A fitted model's guesses for real and hypothetical materials

Crystal	Space group	Case	Functional	Remark	Result
VN(100) [Fm-3m]/SrZn2As2(0001) [P-3m1] interface	-	-	ML-r2SCAN+rVV10 with HSE06 band edges	this method failed a lab check	electron barrier 0.6 eV
In2BN	R3m, #160	-	ML-DFT-PBEsol	-	phonon-limited resistivity at 300 K 12 μΩ cm
Nb3LaP4O19	C2, #5	-	ML-r2SCAN, quasi-harmonic to first order	-	mean linear thermal expansion at 300 K by r2SCAN 3 10⁻⁶/K
CoSi(100) [P213]/BPO4(100) [I-4] interface	-	-	ML-r2SCAN+rVV10 with HSE06 band edges	this method failed a lab check	electron barrier 2.3 eV
Sn3Se4	P21/m	-	ML-r2SCAN+rVV10	-	formation energy -0.4 eV per atom
Nb5Ge4Ir	P4/mmm	-	ML-DFT-r2SCAN	-	bulk modulus 187 GPa
ordered Mg0.8Zn0.2Se	Cmc21, #36	-	ML-r2SCAN and r2SCAN+rVV10	-	electronic permittivity 4.6
non-crystalline La0.61Hf0.39O0.678N0.678	-	-	ML-r2SCAN with HSE06's shift	a learned potential made the glass; this method failed a lab check	estimated Tauc gap 3.0 eV
CrEr2Ge2 (0001)	P-3m1, #164	-	ML-DFT-r2SCAN	-	work function 3.2 eV
PbHfO3/Pb0.5Ba0.5SnO3 heterostructure grown on SrHf0.25Sn0.75O3(001)	-	-	an ML model of a dielectric-dependent hybrid with spin–orbit coupling	this method failed a lab check	electron barrier from the first layer into the second -1.2 eV
P42/mnm TaO2(100) on Pmn21 Cu2HgSiSe4(010)	-	-	ML-r2SCAN+rVV10 with HSE06 band edges	this method failed a lab check	electron barrier 0.0 eV
Al3Te2	P-3m1	(10-11) surface	ML-DFT-r2SCAN	-	adsorption energy of H2O by r2SCAN -0.8 eV
a-Zr0.8Ca0.2O1.8 deposited on 4H-SiC	-	-	ML-r2SCAN with hybrid band edges	a learned potential made the glass; this method failed a lab check	electron barrier 0.3 eV
Al2BiPrO6	Pmn21, #31	-	ML-DFT-r2SCAN	-	bulk modulus 190 GPa
SnGaAgS4	I-4, #82	-	ML-DFT-r2SCAN	without LO-TO splitting	highest zone-center phonon 365 cm⁻¹
Sb12In3O	Pmm2, #25	-	ML-DFT-r2SCAN	-	estimated band gap 0.0 eV